Estimates from a network trained on simulations for known or invented materials (not first-principles results)

doubly ordered perovskite LaMgNaO6W [P21] by ML-r2SCAN => max. shear d coefficient 6 pC/N